Machine-learned estimates follow: all values approximate what the named method would give, and none is a calculation or measurement. Some random noise has been added.

According to ML-estimated r²SCAN, the interface segregation energy for an interface between ScB12 and Si(100) containing the C-on-Si substitution (remark: an idealized interface) equals about -1.3 eV.
Using ML-estimated r²SCAN, we find that the separation energy per unit area (after relaxation, impurity kept on the side that minimizes the energy) for the Sr(001)/Ti-terminated Ti5Si3(0001) stack with Cr at a dose of 1.0e15 cm^-2 between the layers (remark: not checked against measurements) is 1.23 J m-2.
If you need the association energy (isolated defects minus complex) for neutral pair from neutral constituents for Cr on Si's site next to Se on Si's site in diamond cubic Si (Fd-3m), ML-estimated HSE gives about 2.18 eV.
Using ML-estimated r²SCAN, we find that the best-site segregation energy for Se on the Si sublattice placed at the Sr5Ge3-on-SiGe(100) interface (remark: an idealized interface) is -1.52 eV.
As for O at an interstitial site at the interface of Si(100) with an overlayer of alpha-FeSi2 (remark: an idealized interface), the segregation energy (energy change on moving the dopant from inside the semiconductor to its most stable interface site) with ML-estimated r²SCAN comes out at -0.9 eV.
We report the ML-estimated HSE neutral-interstitial binding energy for the defect in Ge made by adding the Li_i defect to the dopant-decorated vacancy Te2V as 1.39 eV.
In this work, the association energy for neutral defects (> 0 is attractive) for a Mo–Cl defect pair (Mo_Ge–Cl_i) in diamond-cubic Ge at the ML-estimated HSE level is about 1.3 eV.
Evaluating the segregation energy (final minus initial energy as the dopant leaves the semiconductor interior for the best interface site) for substitutional Zn at the boundary between SiGe(100) and a film of Y (remark: an idealized interface) with ML-estimated r²SCAN gives -1.9 eV.
